Machine-learning estimates, not calculations

orthorhombic SrHfO₃(001) with a cubic Co₃O₄(110) overlayer
functional: ML-r²SCAN+rVV10
interface separation energy: 2.69 J m-2